Rough figures, taken from calculations and perturbed at random.

The approximate HSE06 hybrid DFT functional places the metastable transition level ε(2-/3-) measured down from the CBM for the P–F complex (P<sub>Si</sub>–F<sub>O</sub>) in hafnon (HfSiO<sub>4</sub>) at about 0.00 eV.
Note on Mn in place of Al or Ga at the interface of AlN on GaN(0001) (2.85×10¹⁴ per cm²) (remark: a nearly equal site gives another shift): ΔE for solute transfer (bulk GaN → bulk AlN) with approximate r2SCAN meta-GGA is about 0.0 eV.
For reference, the approximate HSE06 hybrid DFT complex binding energy (neutral pair from neutral constituents, energy cost of separating the pair) for Cd on Ga's site next to P on N's site in wurtzite GaN (P63mc) (remark: Cd_Ga–P_N can rearrange into a lower defect) is 0.04 eV.
The approximate HSE06+SOC data give the conduction-band edge of Al<sub>0.3125</sub>Ga<sub>0.6875</sub>Sb above that of InAs for an InAs/Al<sub>x</sub>Ga<sub>1−x</sub>Sb (x = 0.3125) heterostructure, pseudomorphic on GaSb(001) as 1.09 eV.
The approximate HSE06 hybrid DFT functional places the complex binding energy (neutral pair from neutral constituents, energy cost of separating the pair) for the F–Ga complex (F<sub>i</sub>–Ga<sub>Zr</sub>) in baddeleyite (ZrO<sub>2</sub>) (remark: the host may rearrange around F_i(0); F_i can rearrange into a lower defect) at 2.18 eV.
With approximate HSE06 hybrid DFT, the energy barrier for three-dimensional migration for Ni hopping between interstitial positions in tetragonal SrTiO<sub>3</sub> (q = +2) (remark: At the highest saddle the closed shell isn't the lowest electronic state; If the spin changes on the way, to 2 unpaired electrons, the barrier in r2SCAN could be as low as 1.77 eV; If the spin changes on the way, to 2 unpaired electrons, the barrier in HSE06 could be as low as 1.78 eV) is about 2.8 eV.
Question: For the Mo–vacancy pair moving on the Ru sublattice in Ru, what is the binding energy of the solute-vacancy pair (positive when bound) in approximate r2SCAN meta-GGA? Answer: about -0.03 eV.
